Q: What does ML-r²SCAN+rVV10 with HSE06 band edges give for the Cu3Au-type NbIr3(111)/high-temperature hexagonal BaAl2O4(0001) contact (remark: this method failed a lab check)?
A: The n-type Schottky barrier height is 1.91 eV.

Q: What does ML-r2SCAN give for a dilute Si impurity in face-centered tetragonal indium?
A: The heat of solution with respect to the pure elemental solute is 1.24 eV.